Estimated by a model fitted to DFT

ML-r2SCAN+rVV10 predicts that Fm-3m HfC(100) on P4/mmm K2PtCl4(001) (remark: this method failed a lab check: work of separation) has a work of separation W_sep of 0.27 J m-2.
ML-r2SCAN+rVV10 predicts that Al(001) on ZrSi(111) (FeB structure) (remark: this method has passed no lab check, and failed one on pairs that react) has a work of separation W_sep of 2.44 J m-2.
ML-r2SCAN+rVV10 predicts that orthorhombic Pd2B(101)/trigonal CaZn2P2(10-11) (remark: this method failed a lab check: work of separation) has a work of separation W_sep of 1.53 J m-2.
ML-r2SCAN+rVV10 gives fcc copper(110)/tetragonal cadmium germanium arsenide (101) (remark: this method failed a lab check: work of separation) a work of separation W_sep of 1.71 J m-2.
ML-r2SCAN+rVV10 gives fcc rhodium(111)/A-type neodymium oxide (01-11) (remark: this method failed a lab check: work of separation) a work of separation W_sep of 1.68 J m-2.
ML-r2SCAN+rVV10 gives cubic niobium carbide (100)/orthorhombic barium hydride (001) (remark: this method failed a lab check: work of separation) a work of separation W_sep of 0.71 J m-2.
ML-r2SCAN+rVV10 gives pyrite-type palladium diantimonide (111)/tetragonal molybdenum disilicide (001) a work of separation W_sep of 2.57 J m-2.
ML-r2SCAN+rVV10 predicts that cubic titanium carbide (100)/cubic Ta3Al2C(100) has a work of separation W_sep of 3.52 J m-2.
ML-r2SCAN+rVV10 gives orthorhombic Ag2GeS3(110)/cubic antiperovskite Ca3PN(100) a work of separation W_sep of 1.46 J m-2.
ML-r2SCAN+rVV10 gives tetragonal Mn2Au(110)/rhombohedral aluminum fluoride (0001) (remark: this method failed a lab check: work of separation) a work of separation W_sep of 0.74 J m-2.
ML-r2SCAN+rVV10 gives Pm-3m HfRu(100) on Fm-3m NiSi2(110) a work of separation W_sep of 4.28 J m-2.
ML-r2SCAN+rVV10 predicts that P63/mmc Na3Sb(10-10) on I41/amd ThSiO4(110) has a work of separation W_sep of 0.64 J m-2.
ML-r2SCAN+rVV10 gives trigonal silver subfluoride (01-11)/orthorhombic V3B4(001) a work of separation W_sep of 2.95 J m-2.
ML-r2SCAN+rVV10 predicts that the interface between cerium(111) and Ti-terminated Ti2GaC(0001) (remark: this method has passed no lab check, and failed one on pairs that react) has a work of separation W_sep of 3 J m-2.
ML-r2SCAN+rVV10 predicts that bcc chromium(110)/orthorhombic Pd3S(001) has a work of separation W_sep of 3.63 J m-2.
ML-r2SCAN+rVV10 predicts that Pm-3n Mo3Si(111) on Pm-3m MgAu(111) has a work of separation W_sep of 2.86 J m-2.